Estimated by a model fitted to DFT

| compound | space group | case | functional | remark | result |
|---|---|---|---|---|---|
| 4H-SiC | P6₃mc | pair made of I replacing Si and Fe replacing C | ML-predicted HSE06 | - | pairing energy (neutral pair from neutral constituents, energy released on pairing) 2.55 eV |
| rhombohedral YOF | R3̄m | interstitial La (Laᵢ) diffusion, rhombohedral, q = +3 | surrogate r2SCAN | - | migration barrier 2.47 eV |
| cubic diamond (C) | - | pair made of Si at a substitutional site and Se at a substitutional site | ML-predicted HSE06 | shallow levels aren't counted | (0/+) donor level below the conduction band 2.04 eV |
| anatase TiO₂ | - | pair made of Nb replacing Ti and B replacing Ti | surrogate HSE06 | - | pairing energy (B_Ti[0] + Nb_Ti[+] -> (B_Ti–Nb_Ti)[+], energy released on pairing) 0.15 eV |
| bixbyite In₂O₃ | - | pair made of Ta replacing In and Sn replacing In | ML-HSE06 | - | pairing energy (Fermi level at the host's own trapped hole's level, energy released on pairing) -0.63 eV |
| cubic CaF₂ | Fm3̄m | pair made of Nb replacing Ca and Cl replacing F | ML-predicted HSE06 | shallow levels aren't counted | (2−/−) double acceptor level above the valence band 9.18 eV |
| α-quartz SiO₂ | P3₂21 | pair made of P replacing Si and Cu replacing Si | estimated HSE06 | - | pairing energy (E_F at the VBM, energy released on pairing) 0.4 eV |
| GaAs | - | diffusion of the Nb_Ga-v_Ga complex, q = -1 | ML-estimated r2SCAN | - | migration barrier 2.06 eV |